BaSr2Ga2As4 (I41/acd)
functional: ML-r2SCAN+rVV10
estimated change in the smallest direct energy gap per unit volumetric strain: 1.16 eV

TeO2(SeO3) (Cc)
functional: ML-r2SCAN
estimated change in the smallest direct energy gap per unit volumetric strain: -0.66 eV

AuIn5Se8 (P-42m)
functional: ML-r2SCAN+rVV10
estimated change in the smallest direct energy gap per unit volumetric strain: -0.92 eV

Li2CO3 (C2/m)
functional: ML-r2SCAN
estimated change in the smallest direct energy gap per unit volumetric strain: 0.21 eV

Zn2Hg2Te3S (P-43m)
functional: ML-r2SCAN
estimated change in the smallest direct energy gap per unit volumetric strain: -2.97 eV

Li4BaP2 (R-3m)
functional: ML-r2SCAN+rVV10
estimated change in the smallest direct energy gap per unit volumetric strain: 0.55 eV

Cd2VCl8 (C2/c)
functional: ML-r2SCAN+U+rVV10
estimated change in the smallest direct energy gap per unit volumetric strain: 0.88 eV

Mg5As2O2 (Fmmm)
functional: ML-r2SCAN+rVV10
estimated change in the smallest direct energy gap per unit volumetric strain: -2.82 eV

Sm3TaO7 (P-1)
functional: ML-r2SCAN
remark: 4f levels left out
estimated change in the smallest direct energy gap per unit volumetric strain: 0.46 eV

Li3RhF6 (R-3)
functional: ML-r2SCAN
estimated change in the smallest direct energy gap per unit volumetric strain: -1.01 eV

NaAg3Mo4H20C28O18 (P-1)
functional: ML-r2SCAN+rVV10
estimated change in the smallest direct energy gap per unit volumetric strain: 1.63 eV

Ca9Ge4O (P-4n2)
functional: ML-r2SCAN
estimated change in the smallest direct energy gap per unit volumetric strain: 0.53 eV

Ba3GaN3 (P4/mmm)
functional: ML-r2SCAN
estimated change in the smallest direct energy gap per unit volumetric strain: 0.57 eV

FH6NdO4 (I-42d)
functional: ML-r2SCAN
remark: 4f levels left out
estimated change in the smallest direct energy gap per unit volumetric strain: -4.54 eV

johachidolite (CaAlB3O7)
functional: ML-r2SCAN
estimated change in the smallest direct energy gap per unit volumetric strain: -2.75 eV

MgSiO3 (R-3)
functional: ML-r2SCAN+U
estimated change in the smallest direct energy gap per unit volumetric strain: -11.40 eV

C24H28Co2 (P-1)
functional: ML-r2SCAN+rVV10
estimated change in the smallest direct energy gap per unit volumetric strain: -0.01 eV

Zr3In3CuAg2Te9 (P-6)
functional: ML-r2SCAN
estimated change in the smallest direct energy gap per unit volumetric strain: 2.01 eV

V2WO8 (Cmm2)
functional: ML-r2SCAN+rVV10
estimated change in the smallest direct energy gap per unit volumetric strain: 3.03 eV

Sr6Y2Hf4Se2O15 (I4/mmm)
functional: ML-r2SCAN
estimated change in the smallest direct energy gap per unit volumetric strain: 0.19 eV

Ca3Al2GaP3Se3 (P-1)
functional: ML-r2SCAN+rVV10
estimated change in the smallest direct energy gap per unit volumetric strain: 1.56 eV

RbMgIO6 (P312)
functional: ML-r2SCAN
estimated change in the smallest direct energy gap per unit volumetric strain: -2.26 eV

Ag2CdF4 (C222)
functional: ML-r2SCAN
estimated change in the smallest direct energy gap per unit volumetric strain: 1.73 eV

SbInSeO2 (P21/m)
functional: ML-r2SCAN+rVV10
estimated change in the smallest direct energy gap per unit volumetric strain: 0.22 eV